K2SnN2 (Cmce) was studied in ML-r2SCAN, where its E_coh with spin-orbit coupling equals 3.1 eV per atom.
Within ML-r2SCAN, Co3Au2Ga2 (P63mc) is found to have a density of states at the Fermi level with spin-orbit coupling of 0.40 per eV per atom.